Surrogate-model predictions

Task: estimate the ML-r²SCAN+rVV10 result for I4/m Hf5Te4(110) on P4/nmm Ta2Se(001).
Answer: interfacial work of separation 0.57 J m⁻²

Task: estimate the ML-r²SCAN+rVV10 result for P63/mmc MnBi(10-10) on I4/mmm In(110).
Answer: interfacial work of separation 1.01 J m⁻²